Calculated results with some random noise added

| compound | symmetry | case | theory | remark | result |
|---|---|---|---|---|---|
| BN | - | Ag(i)^+1, zinc-blende | approximate HSE06 | - | migration enthalpy (in all three dimensions) 1.96 eV |
| alpha-Al2O3 | R-3c | Cl_O-Hf_Al complex | approximate HSE06 | - | binding energy when E_F lies at mid-gap -0.78 eV |
| HfO2 | - | S on O moving with a neighbouring V_O carrying total charge +2, polar orthorhombic | approximate r2SCAN | - | migration barrier (along [0 0 1]) 1.7 eV |
| baddeleyite (ZrO2) | - | complex of substitutional Ge on the Zr sublattice and a missing Zr atom | approximate HSE06 | the host may rearrange around Ge_Zr–v_Zr(0); the host may rearrange around v_Zr(0); v_Zr can rearrange into a lower defect | binding energy (positive if they attract) (Fermi level at the host's own trapped hole's level) -0.09 eV |
| 4H-SiC | P63mc | interstitial C atom and F at an interstitial site on neighbouring sites | approximate HSE06 | - | energy gain upon C_i(0) + F_i(-1) → C_i–F_i(-1) 0.93 eV |
| HfZrO4 | Pc | nearest-neighbour pair of the Mg-on-Hf substitution and a single La atom replacing Hf, an ordered alloy | approximate HSE06 | the host may rearrange around La_Hf–Mg_Hf(+1) | thermodynamic charge transition level (+1/0) from the valence band 0.73 eV |